Estimated by a model fitted to DFT

Crystal  Theory  Work of interfacial separation [J/m^2]
hexagonal LaZn5(10-10)/cubic ThGe(100) interface  estimated r2SCAN+rVV10  2
tetragonal RuO2(110)/orthorhombic FeAl3Si2(100) interface  estimated r2SCAN+rVV10  2.7